CdPSeS2 (C2/m) was studied in ML-HSE06, where its high-frequency dielectric constant equals 5.83. Na2Si2O5 (P21/c) was studied in ML-r2SCAN, where its high-frequency dielectric constant equals 2.31. Sr2H3Br (P-3m1) was studied in ML-HSE06, where its high-frequency dielectric constant equals 3.82. CuBaP2O7 (P-1) was studied in ML-r²SCAN and HSE06, where its high-frequency dielectric constant equals 2.85. Within ML-HSE06, on the structure from r²SCAN+U, CuFe3O5 (Pmm2) is found to have a high-frequency dielectric constant of 6.02. Within ML-r²SCANh, CaMg(CO3)2 (R-3) is found to have a high-frequency dielectric constant of 2.58. Within ML-r2SCAN, AcAgTeSe (R-3m) is found to have a high-frequency dielectric constant ε_∞ (r2SCAN) of 7.45. Within ML-HSE06, LiBC (F-43m) is found to have a high-frequency dielectric constant of 7.78. Within ML-r2SCAN, HfCuLiS3 (Cmcm) is found to have a high-frequency dielectric constant ε_∞ (r2SCAN) of 7.92. Within ML-r2SCAN, KUO11N3 (R-3c) is found to have a high-frequency dielectric constant of 2.39. Within ML-r2SCAN, Zn2InSbN4 (Pc) is found to have a high-frequency dielectric constant ε_∞ (r2SCAN) of 7.31. InCu2BS4 (I-42m) was studied in ML-HSE06, where its high-frequency dielectric constant equals 6.68. PbCu2Br4 (I-42m) was studied in ML-r2SCAN, where its high-frequency dielectric constant ε_∞ (r2SCAN) equals 5.03. Within ML-r2SCAN, InScAg2Se4 (I-42m) is found to have a high-frequency dielectric constant ε_∞ (r2SCAN) of 6.84. Within ML-r²SCAN and r²SCAN+rVV10, Cd5SeS4 (I-4m2) is found to have a high-frequency dielectric constant of 5.67. Within ML-r²SCAN0, CuZnP4O12 (C2/c) is found to have a high-frequency dielectric constant of 2.57.